Machine-learning estimates, not calculations

## baddeleyite-type hafnium oxide, complex of tellurium on the oxygen site and boron on the hafnium site (TeO–BHf)
estimated HSE06 results
binding energy Eb (B_Hf¹⁺ + Te_O⁶⁺ → (B_Hf–Te_O)⁷⁺, positive if bound): 4.84 eV

## GaN (gallium nitride), complex of the chlorine interstitial and the beryllium interstitial (Cl_i–Be_i)
surrogate HSE06 results
binding energy Eb (neutral defects, positive if bound): 2.23 eV

## beta-gallium oxide, complex of molybdenum on the gallium site and lutetium on the gallium site (MoGa–LuGa)
ML-predicted HSE06 results
binding energy Eb (neutral defects, positive if bound): 0.06 eV

## HfZrO4 [Pc], Be on Zr's site next to interstitial C, an ordered alloy
ML-HSE06 results
binding energy Eb (Be_Zr²⁻ + C_i¹⁺ → (Be_Zr–C_i)¹⁻, positive if bound): 2.2 eV

## low quartz (silica), complex of a vacant oxygen site and antimony on the silicon site (VO–SbSi)
ML-HSE06 results
binding energy Eb (Fermi level at the conduction band minimum, positive if bound): 1.75 eV

## diamond (carbon), complex of the copper interstitial and a substitutional phosphorus dopant (Cu_i–P_C)
ML-estimated HSE06 results
binding energy Eb (P_C⁰ + Cu_i¹⁻ → (P_C–Cu_i)¹⁻, positive if bound): 1.67 eV

## corundum (alumina), complex of the nickel interstitial and beryllium on the aluminum site (Ni_i–Be_Al)
surrogate HSE06 results
binding energy Eb (Be_Al¹⁻ + Ni_i⁰ → (Be_Al–Ni_i)¹⁻, positive if bound): 0.57 eV

## GaAs (gallium arsenide), complex of fluorine on the arsenic site and boron on the gallium site (FAs–BGa)
ML-estimated HSE06 results
binding energy Eb (B_Ga⁰ + F_As²⁻ → (B_Ga–F_As)²⁻, positive if bound): 0.44 eV

## Si2N2O [Cmc21], Sn on Si's site next to interstitial Fe
ML-predicted HSE06 results
binding energy Eb (Sn_Si⁰ + Fe_i¹⁺ → (Sn_Si–Fe_i)¹⁺, positive if bound): 0.29 eV

## bixbyite yttrium oxide, complex of cadmium on the yttrium site and cadmium on the yttrium site (CdY–CdY)
ML-HSE06 results
binding energy Eb (Cd_Y¹⁻ + Cd_Y⁰ → (Cd_Y–Cd_Y)¹⁻, positive if bound): 0.43 eV

## diamond cubic Si [Fd-3m], Ag on Si's site next to As on Si's site
ML-HSE06 results
binding energy Eb (Ag_Si²⁻ + As_Si¹⁺ → (Ag_Si–As_Si)¹⁻, positive if bound): 1.35 eV

## InGaZnO4 (IGZO) [P2/m, #10], complex of the nitrogen interstitial and tin on the indium site (N_i–Sn_In), compositionally ordered alloy
ML-HSE06 results
binding energy Eb (Fermi level at the conduction band minimum, positive if bound): 0.48 eV